Estimated by a model fitted to DFT

[surrogate r2SCAN+rVV10] P63/mmc Hf3Al3C5(0001) on Im-3m Na(100): ideal work of separation = 0.95 J/m²
[surrogate r2SCAN+rVV10] hexagonal tantalum disilicide (10-11)/cubic indium antimonide (110) (remark: this method failed a lab check: work of separation): ideal work of separation = 1.41 J/m²
[surrogate r2SCAN+rVV10] R-3m Y2C(0001) on P42/mnm IrO2(100): ideal work of separation = 4.74 J/m²
[surrogate r2SCAN+rVV10] V(110) on SnO2(100) (rutile structure) (remark: this method failed a lab check: a work of adhesion's change between two substrates): ideal work of separation = 5.22 J/m²
[surrogate r2SCAN+rVV10] I-42d CdGeAs2(100) on R-3m NaRhO2(0001): ideal work of separation = 0.87 J/m²
[surrogate r2SCAN+rVV10] ferroelectric orthorhombic hafnium oxide (210)/orthorhombic cadmium diphosphide (110): ideal work of separation = 1.03 J/m²
[surrogate r2SCAN+rVV10] NaCl-type indium monotelluride (100)/cubic Cu3Au(111): ideal work of separation = 1.43 J/m²
[surrogate r2SCAN+rVV10] trigonal platinum disulfide (0001)/hexagonal SrIn2P2(0001): ideal work of separation = 0.93 J/m²